Estimates, from a fitted model

For each compound: ML-estimated Debye temperature θ_D [kelvins]; ML-estimated volume per atom V₀ [Å³]; ML-estimated fusion temperature [K]; ML-estimated tensile modulus [GPa]; ML-estimated formation energy [eV/atom]
Gd₀.₀₆Y₀.₉₄P 409, 22.8, 2662, 146, -1.80
Ba₂ScAg₅S₆ (#12) 219, 22.4, 1367, 59, -1.16
Mn₃PAu 296, 14.81, 1320, 155, -0.34
Te₀.₉₅S₀.₀₅ 150, 33.4, 653, 40.0, -0.01
Tm₃CuNi₃Ge₂ (#189) 311, 16.57, 1553, 151, -0.68
Rh₁.₀₈Si₀.₉₉P₀.₀₁ 468, 13.10, 1852, 256, -0.78
Mn₃IrAs 332, 14.25, 1475, 165, -0.28
CeAl₅ 391, 20.2, 1488, 116, -0.34
CuTa₂ 303, 15.99, 1946, 214, 0.02
GaRh₁₆S₁₅ 355, 15.44, 1468, 151, -0.50
Ti6Al43W4 540, 15.91, 1548, 196, -0.26
Ta3P0.95As0.05 (Pm-3n) 308, 16.10, 2495, 294, -0.62
CaMg₃Sn₂ 321, 26.2, 1149, 73, -0.43
Be2ZnCd8Sb2Te16 162, 31.3, 991, 37.0, -0.36
Au₀.₁₈Mn₀.₈₂Te₂ 192, 27.6, 1055, 53, -0.33
Al₁.₀₄Co₀.₉₆ 633, 11.83, 1906, 262, -0.55
Pr₀.₂Mn₂.₈ 394, 13.78, 1505, 165, -0.04
Cu2W 360, 13.04, 1599, 232, 0.15
Mn2.5Ga0.7Y0.3 389, 14.75, 1442, 162, -0.22
Sr₃Cd₆Fe₆P₁₀ 298, 19.27, 1348, 99, -0.55
Gd₂Pt₃P (#212) 237, 18.73, 1992, 146, -1.21
Fe₀.₉Ni₀.₁ (#225) 421, 11.93, 1650, 181, -0.01
Fe0.69Si2Ir0.31 572, 13.14, 1595, 261, -0.38
In₃Pd₂Ti 252, 18.32, 1300, 118, -0.52
YCaSn₃ 221, 27.3, 1279, 67, -0.68
RbAlSe₂ (#33) 171, 30.4, 1143, 24.1, -1.37
CoAl0.99Ga0.01Te 347, 18.31, 1426, 137, -0.42
ScTiIr₂ 322, 15.56, 2315, 226, -0.93
EuAg₉Si₄ (#140) 235, 17.58, 1115, 93, -0.11
Ti₂GaTe₃.₉₄S₀.₀₆ 203, 26.0, 1203, 63, -0.78
LiSe₂ 247, 21.0, 749, 45.8, -0.66
Tl(PtS)₂ 155, 21.0, 1154, 45.2, -0.37